Estimates for ideal, clean interfaces

We ran ML-r2SCAN+rVV10 on cubic TmIn₃(100)/cubic Cu₃Au(100) and found that its interface separation energy is 2.68 J/m2.
When tetragonal TaRu(101)/tetragonal NbPd₃(101) is calculated with ML-r2SCAN+rVV10, the interface separation energy is 4.85 J/m2.